Calculated results with some random noise added

Compound  Case  Method  Remark  Result
HfO2  Li in interstitial configuration in charge state +1, polar orthorhombic  approximate HSE06  -  hopping barrier for long-range diffusion (along [0 0 1]) 0.97 eV
silicon  nearest-neighbor pair of nitrogen replacing a silicon atom and indium on the silicon site  approximate HSE06  at or just beyond a band edge in HSE06  0/-1 charge-state transition energy above the VBM 1.22 eV